The neutral lithium vacancy (V_Li) in cubic Li₃Si₇OsO₁₈ (space group F4̄3m) (Li-rich growth conditions) was studied in ML-r²SCAN, where its energy of formation equals 4.17 eV.
a-B₀.₇₇Zr₀.₁Al₀.₁Si₀.₀₃OxNy (N/(N+O) = 0.38) was studied in ML-r²SCAN (remark: a learned potential made the glass), where its static dielectric constant equals 6.17.
Within ML-r²SCAN, Ba3AlN3 (space group P63/m) is found to have an ε∞ of 6.42.
Within ML-HSE06, monoclinic La₁₅GaU₈O₄₈ (space group Cm) is found to have a predicted band-gap energy of 3.56 eV.